ML-r²SCAN+rVV10 gives P4/mmm FePt(100) on Fm-3m MnSe(100) (remark: this method failed a lab check) a work per unit area to separate the interface into two free surfaces of 1.99 J/m^2.

ML-r²SCAN+rVV10 predicts that a Mg2Sn(111) [Fm-3m]/Gd3NbO7(010) [Cmcm] junction (remark: this method failed a lab check) has a work per unit area to separate the interface into two free surfaces of 0.95 J/m^2.

ML-r²SCAN+rVV10 predicts that a Cu2GeSe3(010) [Cc]/InSe(0001) [R3m] junction (remark: this method failed a lab check) has a work per unit area to separate the interface into two free surfaces of 0.21 J/m^2.

ML-r²SCAN+rVV10 gives a Pt3Ge(101) [I4/mcm]/Rb2HgO2(001) [I4/mmm] junction (remark: this method failed a lab check) a work per unit area to separate the interface into two free surfaces of 0.48 J/m^2.

ML-r²SCAN+rVV10 gives an InSe(0001) [P-6m2]/SrMg2Sb2(0001) [P-3m1] junction (remark: this method failed a lab check) a work per unit area to separate the interface into two free surfaces of 0.33 J/m^2.

ML-r²SCAN+rVV10 gives a NbC(100) [Fm-3m]/La2SiO5(010) [P2_1/c] junction (remark: this method failed a lab check) a work per unit area to separate the interface into two free surfaces of 0.95 J/m^2.

ML-r²SCAN+rVV10 predicts that an IrSi(011) [Pnma]/HgCdO2(100) [C2/m] junction (remark: this method failed a lab check) has a work per unit area to separate the interface into two free surfaces of 2.32 J/m^2.

ML-r²SCAN+rVV10 gives a La2O3(0001) [P-3m1]/Ga2O3(100) [C2/m] junction (remark: this method failed a lab check) a work per unit area to separate the interface into two free surfaces of 1.08 J/m^2.